# A fitted model's guesses

Calculations on ScGaAl2O6 (space group P2_1/m, monoclinic) with ML-r2SCAN yield an effective mass of the hole polaron of 8.8 mₑ.

Calculations on Ag2CdSiTe2S2 (space group C2, monoclinic) with ML-r2SCAN yield an effective mass of the hole polaron of 0.78 mₑ.

Calculations on Sr3In2P4 (space group Pnnm) with ML-r2SCAN+rVV10 and r2SCAN yield an effective mass of the hole polaron of 0.47 mₑ.

Calculations on Li3FeSi2O7 (space group P21) with ML-r2SCAN yield an effective mass of the hole polaron of 15.8 mₑ.

With ML-r2SCAN, we obtain for ZrAuRe (space group F-43m, cubic) an effective mass of the hole polaron of 1.13 mₑ.

Calculations on MgBi2Te4 (space group R-3m, rhombohedral) with ML-r2SCAN+rVV10 and r2SCAN yield an effective mass of the hole polaron of 0.42 mₑ.

Calculations on GePo (space group Fm-3m) with ML-r2SCAN+rVV10 and r2SCAN yield an effective mass of the hole polaron of 0.110 mₑ.

With ML-r2SCAN+rVV10 and r2SCAN, we obtain for ordered In0.25Ga0.75P (space group P-43m, cubic) an effective mass of the hole polaron of 0.50 mₑ.

With ML-r2SCAN+rVV10 and r2SCAN, we obtain for Ti2Cd3Ag6GeS12 (space group C2/c, monoclinic) an effective mass of the hole polaron of 1.21 mₑ.

With ML-r2SCAN+rVV10 and r2SCAN, we obtain for K5La3Sn2Se17 (space group P1, triclinic) an effective mass of the hole polaron of 2.90 mₑ.

With ML-r2SCAN+rVV10 and r2SCAN, we obtain for KAu31S16 (space group R-3m, rhombohedral) an effective mass of the hole polaron of 1.67 mₑ.

With ML-r2SCAN+rVV10 and r2SCAN, we obtain for RbNa2PuHgF9 (space group P-31c, trigonal) an effective mass of the hole polaron of 18.0 mₑ.

Calculations on MgCdGe2P4 (space group I-4, tetragonal) with ML-r2SCAN yield an effective mass of the hole polaron of 0.345 mₑ.

With ML-r2SCAN, we obtain for NiGeN2 (space group I-42d, tetragonal) an effective mass of the hole polaron of 1.29 mₑ.

With ML-r2SCAN, we obtain for Hf3Pt4Bi2Sb2 (space group I-42m, tetragonal) an effective mass of the hole polaron of 0.38 mₑ.

With ML-r2SCAN+rVV10 and r2SCAN, we obtain for K2NiP2 (space group Cmcm) an effective mass of the hole polaron of 3.24 mₑ.

With ML-r2SCAN, we obtain for Zn5O4S (space group Immm, orthorhombic) an effective mass of the hole polaron of 2.11 mₑ.

Calculations on SrV2NiO6 (space group Amm2, orthorhombic) with ML-r2SCAN yield an effective mass of the hole polaron of 7.1 mₑ.

With ML-r2SCAN, we obtain for MgZr2O5 (space group Cmc2_1, orthorhombic) an effective mass of the hole polaron of 7.3 mₑ.

With ML-r2SCAN+rVV10 and r2SCAN, we obtain for CsPrHgTe3 (space group Cmcm, orthorhombic) an effective mass of the hole polaron of 0.63 mₑ.

With ML-r2SCAN, we obtain for CaTi2O5 (space group Cmc2_1, orthorhombic) an effective mass of the hole polaron of 5.8 mₑ.

Calculations on Mg2Co3O8 (space group R-3m, rhombohedral) with ML-r2SCAN yield an effective mass of the hole polaron of 5.4 mₑ.

With ML-r2SCAN, we obtain for Mg3In10Ni2O20 (space group C2/m) an effective mass of the hole polaron of 9.4 mₑ.

With ML-r2SCAN, we obtain for MgZrAlGaP4 (space group P-1, triclinic) an effective mass of the hole polaron of 0.64 mₑ.